A fitted model's guesses for known or invented materials (not simulated directly)

ML-r²SCAN+U+rVV10 predicts that trigonal MnO₂ (space group #164) (T = 300 K) has a κL,c of 8.5 W/m·K. ML-r2SCAN predicts that NaHF2 (space group Pnnm) has a DOS effective mass md* of the conduction band of 0.59 m_0. ML-r2SCAN gives FPdTl (space group P63/mmc) a bandgap calculated with spin–orbit coupling (SOC) of 0.06 eV. ML-r2SCAN gives CaErMn4Co10 (space group Cmcm) an ε2 at 633 nm of 21.7. ML-r²SCAN+rVV10 predicts that tetragonal RaMgSbF (space group #129) has a specific isochoric heat capacity cv at T = 298 K of 0.246 kJ/(kg K). ML-r2SCAN predicts that orthorhombic Ti₄Ni₆PdRh₂N₂ (space group #38) has a density of states at the Fermi level of 0.514 per eV per atom. ML-r²SCAN+U predicts that MnFe4O8 (space group C2/m) has a lattice vibrational free energy at 298 K of 49 meV per atom. ML-r²SCAN+rVV10 gives tetragonal Ni₂AsTe (space group #129) an energy change from FM to the most stable non-FM ordering of -2 meV per magnetic atom. ML-r²SCAN+rVV10 predicts that hexagonal K₆PtSe₄ (space group #186) (T = 300 K) has a % of heat-carrying phonon scattering from 4ph processes of 8.3. ML-r2SCAN predicts that monoclinic La₃Pt₈Sn₃ (space group #12) has an atomisation energy per atom including spin-orbit effects of 5.34 eV/atom. ML-HSE06 predicts that monoclinic LaInTe₃ (space group #11) has a predicted minimum vertical band gap in the presence of SOC of 0.85 eV. ML-r2SCAN predicts that cubic LaPdAs (space group #198) has a D_calc of 7.60 g cm⁻³. ML-r2SCAN gives hexagonal IrOF (space group #173) (T = 300 K) a phonon thermal diffusivity of 12.8 mm²/s. ML-r2SCAN predicts that RbCd2Zn2As2P (space group R-3m) has an energy offset of the second conduction band from the first of 0.51 eV. ML-r2SCAN predicts that monoclinic Sr₃Ag₂Cu₄ (space group #12) has a C13 of 30 GPa. ML-r2SCAN predicts that Ta4LaRu5 (space group P4/mmm) has an Im ε_inter at ħω = 3 eV of 24.7. ML-r²SCAN+rVV10 gives orthorhombic Sr₂HgAsP (space group #36) a hole effective mass along [001] of 0.82 m_0. ML-r2SCAN predicts that monoclinic Bi₂ZnF₈ (space group #12) has a sum of infrared (IR) band intensities of 3941 km/mol. ML-r2SCAN gives Hf2TaAl (space group P4/mmm) a width of the photon-energy range with hyperbolic dispersion of 0.000 eV. ML-r²SCAN+rVV10 and r²SCAN predicts that rhombohedral MgCdS₂ (space group #160) has a maximum energy harvesting figure of merit of 1.82 GPa. ML-r2SCAN gives Y2Pt5GaB2 (space group P4/mbm) an E_coh per atom of 6.13 eV/atom. ML-r²SCAN+SOC predicts that rhombohedral KPaAsP (space group #166) has a r2SCAN gap with SOC of 1.20 eV. ML-r2SCAN predicts that tetragonal Ag₂MgTiS₄ (space group #121) (T = 300 K) has a heat-capacity-weighted anharmonic linewidth (% of frequency) of 6.32. ML-r2SCAN gives tetragonal LaCe₂Mn₃Ga₆ (space group #123) a total magnetic moment per atom of 0.001 μB per atom.